Output of a DFT surrogate (not calculations)

The (101̄7) surface plane of Au2 Ba2 Ga13 In6 Ir1 (space group R3̄m) was studied in ML-r2SCAN, where its E_surf equals 0.65 J/m^2.